Estimates from a network trained on simulations for real and hypothetical materials (not first-principles results).

Ga3Pt8Zn (space group R3m, No. 160) by ML-DFT-r2SCAN → density of electronic states at ε_F 0.42 per eV per atom
Ti9Mn3Cu6Ni2 (space group Pnma, No. 62) by ML-DFT-r2SCAN → density of electronic states at ε_F 0.66 per eV per atom
Mn3Se4 (space group Cmmm) by ML-DFT-r2SCAN → density of electronic states at ε_F 0.30 per eV per atom
Mn4W (space group P21/m, No. 11) by ML-DFT-r2SCAN → density of electronic states at ε_F 0.67 per eV per atom
CrNi9Ge2 (space group P4/mmm, No. 123) by ML-DFT-r2SCAN → density of electronic states at ε_F 0.66 per eV per atom
Y2ScRh3 (space group P-3m1, No. 164) by ML-DFT-r2SCAN → density of electronic states at ε_F 0.39 per eV per atom
SrMg2Zr6 (space group P6/mmm, No. 191) by ML-DFT-r2SCAN → density of electronic states at ε_F 0.9 per eV per atom
La2LiPd4Ge3 (space group P-4m2, No. 115) by ML-DFT-r2SCAN → density of electronic states at ε_F 0.56 per eV per atom
Sr5Ti5Be3CoO14 (space group R-3, No. 148) by ML-DFT-r2SCAN → density of electronic states at ε_F 0.13 per eV per atom
ScTiAu4Al2 (space group P4/mmm, No. 123) by ML-DFT-r2SCAN → density of electronic states at ε_F 0.34 per eV per atom
Ca2Mg3Si4Sn4Pd3 (space group P-4m2, No. 115) by ML-DFT-r2SCAN → density of electronic states at ε_F 0.32 per eV per atom
Sn6PtRh2 (space group P-62m, No. 189) by ML-DFT-r2SCAN → density of electronic states at ε_F 0.39 per eV per atom
Sc2PdCo3 (space group Imm2, No. 44) by ML-DFT-r2SCAN → density of electronic states at ε_F 0.49 per eV per atom
La2Zn4Mg3Al (space group P-4m2, No. 115) by ML-DFT-r2SCAN → density of electronic states at ε_F 0.58 per eV per atom
Au5InGe (space group P4/mmm, No. 123) by ML-DFT-r2SCAN → density of electronic states at ε_F 0.33 per eV per atom
PtCrO2 (space group R-3m) by ML-r²SCAN+U → density of electronic states at ε_F 0.11 per eV per atom
NiCr2Te2 (space group Ibam, No. 72) by ML-r²SCAN+rVV10 → density of electronic states at ε_F 0.32 per eV per atom
SrMgPd2Zn (space group I-4m2) by ML-DFT-r2SCAN → density of electronic states at ε_F 0.38 per eV per atom
CaAu3Al7 (space group R-3c, No. 167) by ML-DFT-r2SCAN → density of electronic states at ε_F 0.28 per eV per atom
CoRh3Pt (space group Cmcm) by ML-DFT-r2SCAN → density of electronic states at ε_F 1.2 per eV per atom
Pd3Cu4Sn (space group P1, No. 1) by ML-DFT-r2SCAN → density of electronic states at ε_F 0.31 per eV per atom
CaFeIrGe2 (space group I-4m2, No. 119) by ML-DFT-r2SCAN → density of electronic states at ε_F 0.40 per eV per atom
Fe10B10Mo3Pd2 (space group Pbcm, No. 57) by ML-DFT-r2SCAN → density of electronic states at ε_F 0.46 per eV per atom
PrAlZn (space group P-62m) by ML-DFT-r2SCAN → density of electronic states at ε_F 0.28 per eV per atom
Sc4SnAs3 (space group Pm-3m, No. 221) by ML-DFT-r2SCAN → density of electronic states at ε_F 0.25 per eV per atom
Mg2Bi13Sb6 (space group P2/m, No. 10) by ML-r²SCAN+rVV10 → density of electronic states at ε_F 0.29 per eV per atom
DyMgAg2In2 (space group I4/mmm, No. 139) by ML-DFT-r2SCAN → density of electronic states at ε_F 0.36 per eV per atom
Cs3Nb2O7 (space group I4/mmm, No. 139) by ML-DFT-r2SCAN → density of electronic states at ε_F 0.38 per eV per atom
WNi5Pt6 (space group Cmmm, No. 65) by ML-DFT-r2SCAN → density of electronic states at ε_F 0.9 per eV per atom
ScVTe2 (space group P-3m1, No. 164) by ML-r²SCAN+rVV10 → density of electronic states at ε_F 0.31 per eV per atom
NiRuPt2 (space group Pmmm) by ML-DFT-r2SCAN → density of electronic states at ε_F 1.1 per eV per atom
SrAu2ZnSc (space group I-4m2) by ML-DFT-r2SCAN → density of electronic states at ε_F 0.7 per eV per atom